Surrogate-model predictions

Calculations on a nearest-neighbor pair of a K_i interstitial and interstitial C in polar orthorhombic HfO2 with ML-estimated HSE06 yield a E_B (neutral) of 2.53 eV. With ML-predicted HSE06, we obtain for a single Li interstitial as a nearest neighbour of the P-on-Si substitution in c-Si an association energy for P_Si(+1) + Li_i(+1) + 2 e⁻ → P_Si–Li_i(0) of -0.01 eV. With estimated HSE06, we obtain for As occupying one Si site next to substitutional In on the C site in 4H-SiC (P63mc) a binding energy (positive if they attract) (Fermi level at mid-gap) of 0.97 eV. With ML-predicted HSE06, we obtain for Cd at a Si site paired with Y in place of one Si atom in α-quartz SiO2 a binding energy for all-neutral constituents of 1.83 eV. Calculations on a complex of Zn at a Zr site and an O_i interstitial in monoclinic ZrO2 with estimated HSE06 yield a charge-conserving binding energy for Zn_Zr(-2) + O_i(-2) → Zn_Zr–O_i(-4) of -0.4 eV.